Values estimated by a neural network for materials that may not exist.

Formula; Space group; Case; Method; Remark; Result
crystalline Ta3Mg on amorphous ZrO2; -; -; ML-r2SCAN; a learned potential made the glass; unrelaxed work of separation 3.51 J m-2
interface between Os(0001) and PbWO₄(101) (scheelite type); -; -; ML-r2SCAN+rVV10 with HSE06 band edges; -; n-type Schottky barrier 1.98 eV
amorphous Al64Si22Y14 oxide; -; -; ML-r2SCAN; a learned potential made the glass; estimated E_g including tail states 4.39 eV
Li₄O₃H₂; No. 139; interstitial O (Oᵢ) diffusion, ion charge: 2, path: the easiest; ML-r2SCAN on a learned potential's paths; -; activation barrier for hopping 0.70 eV
Pd₃AgNi₂GaS₇; No. 223; -; ML-r2SCAN; -; shear elastic modulus 25.9 GPa
Sc₃BO₆; No. 148; -; ML-r2SCAN; -; electronic part of the relative permittivity at the r²SCAN level 3.98
Zr₆Sb₃Au₂; No. 12; Au vacancy migration, path: the easiest; ML-r2SCAN on a learned potential's paths; -; activation barrier for hopping 1.76 eV
Sr₃Ba₉Sb₄P₄; No. 69; at 300 kelvin; ML-r2SCAN; -; lattice thermal conductivity κ_pure of isotopically pure material 0.67 W/(m·K)
Fe₂Ni₆Tb₃; No. 229; -; ML-r2SCAN; -; shear elastic modulus 56 GPa
PdAsSe; No. 14; As vacancy migration, ion charge: 3, path: the easiest; ML-HSE06 on a learned potential's paths; -; activation barrier for hopping 1.01 eV
Zn2Sn2Se6; R-3; -; ML-r2SCAN and r2SCAN+rVV10; -; static relative permittivity 19.7
olivine-type GeCa₂S₄; -; -; ML-HSE06; -; ε_∞ 4.16